ML estimates (not first-principles results).

[ML-r2SCAN meta-GGA] Ta2W2O11 (space group R-3m): electronic permittivity = 3.95
[ML-r2SCAN meta-GGA] SnGe3S4 (space group Pm): electronic permittivity by r2SCAN = 11.4
[ML-HSE06, on the structure from r2SCAN+U] triclinic Zn3Cr6SnPtO13 (space group P-1): electronic permittivity = 5.24
[ML-r2SCAN meta-GGA] monoclinic Ca4Si21Ge7N40 (space group Pc): electronic permittivity by r2SCAN = 4.23
[ML-HSE06 hybrid DFT] trigonal BiGeAsO6 (space group P312): electronic permittivity = 4.36
[ML-r2SCAN meta-GGA] orthorhombic LiMg2TaO3F (space group Amm2): electronic permittivity = 4.77
[ML-HSE06 hybrid DFT] cubic Rb4Na2Te2S (space group Fm-3m): electronic permittivity = 3.56
[ML-r2SCAN meta-GGA] triclinic Mg2HgZnS4 (space group P-1): electronic permittivity by r2SCAN = 4.95
[ML-r2SCAN meta-GGA] RaTaNbO6 (space group R3m): electronic permittivity by r2SCAN = 4.46
[ML-r2SCAN meta-GGA] CaHfS3 (space group Pnma): electronic permittivity = 7.44
[ML-r2SCAN meta-GGA] tetragonal Ca5Ga6O14 (space group I4mm): electronic permittivity by r2SCAN = 3.33
[ML-r2SCAN+U and HSE06] orthorhombic Al2CrO5 (space group Cmcm): electronic permittivity = 4.08
[ML-r2SCAN+U and HSE06] Ra4Sr2Ni3Se3O18 (space group Pc): electronic permittivity = 3.83
[ML-HSE06 hybrid DFT] monoclinic K2Y2ZrSe6 (space group C2/m): electronic permittivity = 5.34
[ML-r2SCAN+U and HSE06] trigonal Ca2PbO3 (space group P-3m1): electronic permittivity = 4.75
[ML-r2SCAN meta-GGA] Rb8Li3Ga4AgSb8 (space group Pm): electronic permittivity by r2SCAN = 7.98
[ML-r2SCAN and r2SCAN+rVV10] Mg2GeS4 (space group I-42m): electronic permittivity = 4.18
[ML-HSE06 hybrid DFT] CaLaRh3O7 (space group Cm): electronic permittivity = 6.24
[ML-HSE06 hybrid DFT] ZnCd3Te4 (space group P-43m): electronic permittivity = 7.19
[ML-r2SCAN meta-GGA] rhombohedral Ag2Ca3Ge2Te4Se2 (space group R-3m): electronic permittivity = 12.1
[ML-HSE06 hybrid DFT] triclinic La2CoSb2W3O17 (space group P-1): electronic permittivity = 4.24
[ML-r2SCAN meta-GGA] monoclinic LiCr2BSe2S3 (space group P21): electronic permittivity = 8.5
[ML-r2SCANh] rhombohedral Ti3NbB3O13 (space group R3): electronic permittivity = 4.60
[ML-r2SCAN meta-GGA] rhombohedral SrCa3(CO3)4 (space group R32): electronic permittivity = 2.63